Within ML-DFT-r2SCAN, Sr2NbBi2B6Sb3O24 (P1) is found to have a linear pressure coefficient of E<sub>g</sub> of 20 meV/GPa.
Within ML-r2SCAN+U, MgFeF<sub>6</sub> (Pmm2) is found to have a linear pressure coefficient of E<sub>g</sub> of 2 meV/GPa.
Within ML-r2SCAN+rVV10, Rb3AlSe3 (C2/m) is found to have a linear pressure coefficient of E<sub>g</sub> of 149 meV/GPa.
Sr3ScBi3 (C2/m) was studied in ML-DFT-r2SCAN, where its linear pressure coefficient of E<sub>g</sub> equals -41 meV/GPa.
Within ML-r2SCAN+rVV10, InGeAsS (P3m1) is found to have a linear pressure coefficient of E<sub>g</sub> of -122 meV/GPa.
Within ML-r2SCAN+rVV10, Y<sub>2</sub>As<sub>4</sub>S<sub>9</sub> (P-3c1) is found to have a linear pressure coefficient of E<sub>g</sub> of -25 meV/GPa.
MgCu<sub>2</sub>F<sub>4</sub> (C2/c) was studied in ML-DFT-r2SCAN, where its linear pressure coefficient of E<sub>g</sub> equals 4 meV/GPa.
PHNO (P2<sub>1</sub>) was studied in ML-DFT-r2SCAN, where its linear pressure coefficient of E<sub>g</sub> equals -57 meV/GPa.
Within ML-DFT-r2SCAN, Bi<sub>2</sub>ZnF<sub>8</sub> (C2/m) is found to have a linear pressure coefficient of E<sub>g</sub> of 1 meV/GPa.
Zn<sub>3</sub>SeS<sub>2</sub> (Immm) was studied in ML-DFT-r2SCAN, where its linear pressure coefficient of E<sub>g</sub> equals 24 meV/GPa.
La2ZnO3(SO4) (C2/c) was studied in ML-DFT-r2SCAN, where its linear pressure coefficient of E<sub>g</sub> equals 25 meV/GPa.
K2TeH6 (Fm-3m) was studied in ML-r2SCAN+rVV10, where its linear pressure coefficient of E<sub>g</sub> equals -82 meV/GPa.
Within ML-r2SCAN+rVV10, Sr2GeTe4 (P21/m) is found to have a linear pressure coefficient of E<sub>g</sub> of -115 meV/GPa.
LaY<sub>2</sub>BiO<sub>6</sub> (R3c) was studied in ML-DFT-r2SCAN, where its linear pressure coefficient of E<sub>g</sub> equals 0 meV/GPa.
ScAgSeS (P2<sub>1</sub>) was studied in ML-DFT-r2SCAN, where its linear pressure coefficient of E<sub>g</sub> equals -31 meV/GPa.
PdRuO<sub>4</sub> (I4<sub>1</sub>md) was studied in ML-r2SCAN+U, where its linear pressure coefficient of E<sub>g</sub> equals -2 meV/GPa.
Within ML-DFT-r2SCAN, CsNa<sub>4</sub>Ca<sub>2</sub>Lu<sub>9</sub>O<sub>18</sub> (C2/m) is found to have a linear pressure coefficient of E<sub>g</sub> of 19 meV/GPa.
Cd<sub>2</sub>GeO<sub>4</sub> (P2<sub>1</sub>/m) was studied in ML-DFT-r2SCAN, where its linear pressure coefficient of E<sub>g</sub> equals 22 meV/GPa.
Within ML-DFT-r2SCAN, Mg<sub>2</sub>Al<sub>3</sub>CdP<sub>3</sub>Se<sub>3</sub> (P-6) is found to have a linear pressure coefficient of E<sub>g</sub> of 6 meV/GPa.
Within ML-r2SCAN+rVV10, Sr<sub>3</sub>BPS<sub>7</sub> (Pnma) is found to have a linear pressure coefficient of E<sub>g</sub> of -31 meV/GPa.
Within ML-r2SCAN+rVV10, Cs<sub>3</sub>Al<sub>2</sub>Cl<sub>9</sub> (P6<sub>3</sub>/mmc) is found to have a linear pressure coefficient of E<sub>g</sub> of 5 meV/GPa.
Within ML-r2SCAN+U, Co<sub>2</sub>V<sub>2</sub>O<sub>7</sub> (P-1) is found to have a linear pressure coefficient of E<sub>g</sub> of -25 meV/GPa.
Within ML-r2SCAN+rVV10, Cs<sub>3</sub>In<sub>2</sub>Cl<sub>9</sub> (P6<sub>3</sub>/mmc) is found to have a linear pressure coefficient of E<sub>g</sub> of -59 meV/GPa.
Within ML-DFT-r2SCAN, Li<sub>6</sub>SbBr<sub>3</sub> (Fm-3m) is found to have a linear pressure coefficient of E<sub>g</sub> of 13 meV/GPa.
Within ML-DFT-r2SCAN, BaBiAsO6 (P312) is found to have a linear pressure coefficient of E<sub>g</sub> of 39 meV/GPa.
Within ML-r2SCAN+U, Ag<sub>2</sub>NiRuF<sub>7</sub> (Imma) is found to have a linear pressure coefficient of E<sub>g</sub> of -18 meV/GPa.
GaTaO<sub>4</sub> (P2<sub>1</sub>/c) was studied in ML-r2SCAN+U, where its linear pressure coefficient of E<sub>g</sub> equals 5 meV/GPa.
Within ML-r2SCAN+rVV10, C15H17Cl2NO (Cc) is found to have a linear pressure coefficient of E<sub>g</sub> of -86 meV/GPa.
Sc<sub>2</sub>Al<sub>2</sub>Zn<sub>2</sub>Sb<sub>2</sub>Se<sub>11</sub> (P-3m1) was studied in ML-r2SCAN+rVV10, where its linear pressure coefficient of E<sub>g</sub> equals -41 meV/GPa.
Ca<sub>2</sub>Ta<sub>2</sub>O<sub>7</sub> (Cmcm) was studied in ML-DFT-r2SCAN, where its linear pressure coefficient of E<sub>g</sub> equals 12 meV/GPa.
Sr<sub>2</sub>MgCo<sub>2</sub>O<sub>6</sub> (R-3m) was studied in ML-r2SCAN+U, where its linear pressure coefficient of E<sub>g</sub> equals -9 meV/GPa.
Sr<sub>2</sub>Ca<sub>2</sub>Al<sub>2</sub>Si<sub>2</sub>O<sub>11</sub> (C2/m) was studied in ML-DFT-r2SCAN, where its linear pressure coefficient of E<sub>g</sub> equals 46 meV/GPa.